Properties predicted by machine learning.

| Crystal | Symmetry | Method | Longitudinal sound speed [km/s] |
|---|---|---|---|
| Pd5InAs | P4/mmm | ML-r2SCAN | 4.75 |
| Ni2IrGa | Cm | ML-r2SCAN | 5.13 |
| Ca2FeAlO5 | Ima2 | ML-r2SCAN+U | 7.95 |
| CdAg4Ho | F-43m, cubic | ML-r2SCAN | 3.75 |
| Ba8Cu2Ru2O13 | C2/m | ML-r2SCAN+U | 4.71 |
| Ta6P3I7Br14O3 | P212121, orthorhombic | ML-r2SCAN+rVV10 | 2.17 |
| Zn3ZrRu4 | R-3m | ML-r2SCAN | 5.41 |
| Be10B5Sb2C3 | Cmcm | ML-r2SCAN | 8.75 |
| Hf3V3BeGe2 | P-62m | ML-r2SCAN | 5.24 |
| PtHfTe5 | Cmcm, orthorhombic | ML-r2SCAN+rVV10 | 2.60 |
| AlY3N4 | Pm-3m, cubic | ML-r2SCAN | 7.77 |
| YBrF6 | P21, monoclinic | ML-r2SCAN+rVV10 | 3.76 |
| In4Sr5Ge10Te8 | Imm2, orthorhombic | ML-r2SCAN+rVV10 | 3.54 |
| RuHfCu2O6 | Fm-3m, cubic | ML-r2SCAN | 6.59 |
| ZnPd3Sr3 | Cmcm, orthorhombic | ML-r2SCAN | 3.63 |
| H16Br11N11O8 | P21, monoclinic | ML-r2SCAN+rVV10 | 3.00 |
| MgAgZr6 | I4/mmm, tetragonal | ML-r2SCAN | 4.64 |
| ordered Sr0.5Ca0.5IrN | P-4m2, tetragonal | ML-r2SCAN | 4.89 |
| InAlTb | P-62m, hexagonal | ML-r2SCAN | 4.28 |
| Au2Ca3Ge4 | P4/nbm, tetragonal | ML-r2SCAN | 3.99 |
| InNi4Nd4 | Immm, orthorhombic | ML-r2SCAN | 3.53 |
| TeTiRuO6 | P312, trigonal | ML-r2SCAN | 6.61 |
| Ir2Dy2C3 | C2/m, monoclinic | ML-r2SCAN | 4.67 |
| Cu4Sc | I4/m, tetragonal | ML-r2SCAN | 4.96 |